Estimated by a model fitted to DFT

[surrogate r2SCAN+rVV10] R-3m Ti8C5(01-12) on F-43m ZnTe(100) (remark: this method failed a lab check: work of separation): work of separation = 1.43 J/m²
[surrogate r2SCAN+rVV10] I4/mmm Hf3Te2(001) on P21/c TaON(100) (remark: this method failed a lab check: work of separation): work of separation = 0.48 J/m²